Machine-learning estimates, not calculations

Compound	Functional	Remark	Result
Fm-3m barium oxide (100)/R-3 Ba2BiSbO6(10-14)	estimated r2SCAN+rVV10	-	work of separation per unit area 0.6 J m⁻²
Ru(0001) on SrVO3(110) (cubic perovskite structure)	estimated r2SCAN+rVV10	this method has passed no lab check, and failed one on pairs that react	interface separation energy 1.6 J m⁻²
Pm-3n Nb3Au(111) on Fm-3m CeO2(111)	estimated r2SCAN+rVV10	this method failed a lab check: work of separation	work of separation per unit area 2.5 J m⁻²
Fd-3m HfMo2(100)/Pm-3n Nb3Te(100)	estimated r2SCAN+rVV10	-	work of separation per unit area 5.3 J m⁻²
Cmcm zirconium pentatelluride (010)/Fm-3m lanthanum dihydride (111)	estimated r2SCAN+rVV10	-	work of separation per unit area 1.4 J m⁻²
P63/mmc zirconium(10-11)/Fm-3m Co2FeAl(100)	estimated r2SCAN+rVV10	-	work of separation per unit area 4.9 J m⁻²
Im-3m K(100) on Pm-3m ErMg(100)	estimated r2SCAN+rVV10	-	work of separation per unit area 0.7 J m⁻²
P-3m1 CaCd2Sb2(01-11)/P-3m1 SrMg2Sb2(10-11)	estimated r2SCAN+rVV10	-	work of separation per unit area 0.4 J m⁻²